TlGeO3(0001) surface (P-31m)
functional: ML-r2SCAN meta-GGA
predicted surface gap: 1.2 eV

RaFe2(P2O7)2(112) surface (P-1)
functional: ML-r²SCAN+U
predicted surface gap: 1.6 eV

GdMoO4F(001) surface (P21/c)
functional: ML-r²SCAN+U
predicted surface gap: 3.8 eV

AlV3O9(100) surface (P21)
functional: ML-r2SCAN meta-GGA
predicted surface gap: 2.5 eV

Fe2GaF9 (P-3m1), (01-11) surface
functional: ML-r²SCAN+U
predicted surface gap: 2.3 eV

SnGeF6(100) surface (Fm-3m)
functional: ML-r2SCAN meta-GGA
predicted surface gap: 4.0 eV

Ba3NF3(210) surface (Pm-3m)
functional: ML-r2SCAN meta-GGA
predicted surface gap: 0.6 eV

NH4K5Zn4Sn5Se17(100) surface (I-4m2)
functional: ML-r²SCAN+rVV10
predicted surface gap: 1.3 eV

ZnPtO3 (R3c), (11-20) surface
functional: ML-r2SCAN meta-GGA
predicted surface gap: 0.1 eV

YAsF6 (Fm-3m), (331) surface
functional: ML-r2SCAN meta-GGA
predicted surface gap: 4.8 eV

SnZrO3 (Pbam), (100) surface
functional: ML-r2SCAN meta-GGA
predicted surface gap: 2.5 eV

Ra2CoWO6(111) surface (Fm-3m)
functional: ML-r²SCAN+U
predicted surface gap: 2.5 eV

(H3O)2SnF6(100) surface (C2/c)
functional: ML-r²SCAN+rVV10
predicted surface gap: 6.3 eV

Ba2GaSbO (P21/m), (10-4) surface
functional: ML-r2SCAN meta-GGA
predicted surface gap: 0.4 eV

Hf9Nb14TeO55(001) surface (P-1)
functional: ML-r2SCAN meta-GGA
predicted surface gap: 2.5 eV

ZnGa4O7(40-1) surface (C2/c)
functional: ML-r2SCAN meta-GGA
predicted surface gap: 2.1 eV

C8H14O12Zn(001) surface (P-1)
functional: ML-r2SCAN meta-GGA
predicted surface gap: 2.8 eV

KTlO2(0001) surface (R-3m)
functional: ML-r2SCAN meta-GGA
predicted surface gap: 0.9 eV

Ba2SnS4 (Pnma), (001) surface
functional: ML-r²SCAN+rVV10
predicted surface gap: 2.5 eV

Ag2CdSiSe3S(010) surface (Cm)
functional: ML-r2SCAN meta-GGA
predicted surface gap: 0.9 eV

NiV2O5(010) surface (P-1)
functional: ML-r2SCAN meta-GGA
predicted surface gap: 0.6 eV

Pr7Ta2Al7TeO29(001) surface (Pmm2)
functional: ML-r2SCAN meta-GGA
remark: 4f levels left out
predicted surface gap: 3.1 eV

Ca2YbSbO6(10-1) surface (P21/c)
functional: ML-r2SCAN meta-GGA
predicted surface gap: 0.6 eV

K2SbCSBr5(100) surface (Pnma)
functional: ML-r²SCAN+rVV10
predicted surface gap: 2.7 eV